These calculated values have been blurred a little, so none is exact.

Approximate HSE06 predicts the transition level above valence band (0/-2) for a Mg substitutional on Ti (MgTi) in rutile (TiO₂) (remark: sensitive to the host's soft mode) to be 0.20 eV.
Result for a Ti substitutional on Hf (TiHf) in hafnon (HfSiO₄), approximate PBE0 level, transition level above valence band (+1/0): 0.24 eV.
The transition level above valence band (+1/0) obtained with approximate HSE06 for Fe on Ga's site next to interstitial Li in wurtzite GaN (P63mc) is 2.80 eV.
System: B on N's site in h-BN (P63/mmc) (remark: B_N(+1) may not be converged); functional: approximate r2SCAN; transition level above valence band (+1/0): 0.26 eV.
The approximate PBE0 prediction for the transition level above valence band (-2/-4) of C on O's site next to a vacancy of O in HfZrO4 (Pc, an ordered alloy) is about 5.6 eV.
The approximate r2SCAN transition level above valence band (0/-1) for the C-C pair (C_Si–Cᵢ) in 4H-SiC (P6₃mc) is about 2.38 eV.
The transition level above valence band (+2/+1) for the Ga-vacancy pair (GaIn–VIn) in bixbyite In₂O₃ (remark: Ga_In–v_In(+2) can rearrange into a lower defect; the host may rearrange around Ga_In–v_In(+2); the host may rearrange around Ga_In–v_In(+1)), according to approximate HSE06, is about 0.2 eV.
The short answer is that the approximate HSE06 transition level above valence band (0/-1) for the Sc-Si pair (ScHf–SiHf) in orthorhombic HfO₂ (Pca2₁) is about 1.25 eV.
We consider the Sr-F pair (Sr_Hf–Fᵢ) in monoclinic HfO₂ (P2₁/c) (remark: Sr_Hf–F_i(-1) can rearrange into a lower defect; the host may rearrange around Sr_Hf–F_i(-1); Sr_Hf–F_i can rearrange into a lower defect), for which the approximate HSE06 transition level above valence band (-1/-3) is 2.27 eV.
[approximate HSE06] The transition level above valence band (-2/-3) for the C-Ge pair (CAl–GeAl) in corundum (Al₂O₃) (remark: C_Al–Ge_Al(-2) has rearranged away from the named sites; the host may rearrange around C_Al–Ge_Al(-2); C_Al–Ge_Al(-3) has rearranged away from the named sites; the host may rearrange around C_Al–Ge_Al(-3)) is about 6.42 eV.
For a system consisting of the Be-Mg pair (BeB–MgB) in hexagonal BN (remark: Be_B–Mg_B(+2) can rearrange into a lower defect; the host may rearrange around Be_B–Mg_B(+1)), the approximate HSE06 transition level above valence band (+2/+1) is 0.10 eV.
The approximate HSE06 result for the transition level above valence band (+1/0) of the C-S pair (CSi–SC) in 4H-SiC (remark: C_Si–S_C can rearrange into a lower defect) is about 2.38 eV.
We report the approximate r2SCAN transition level above valence band (+2/0) for the Ba-vacancy pair (BaHf–VO) in monoclinic HfO₂ (remark: the host may rearrange around Ba_Hf–v_O(+2); a lower state of Ba_Hf–v_O(+2) may be missing) as about 0.02 eV.
At the approximate r2SCAN level, the transition level above valence band (+1/0) for the Li-S pair (LiGa–SN) in wurtzite GaN (P6₃mc) is about -0.17 eV.
Checked the approximate r2SCAN transition level above valence band (+2/+1) for N on O's site next to N on O's site in cubic Y2O3 (Ia-3) and got about 2.51 eV.
We consider the Hf-Si pair (HfAl–SiAl) in wurtzite AlN (P6₃mc), for which the approximate r2SCAN transition level above valence band (0/-1) is about 4.47 eV.
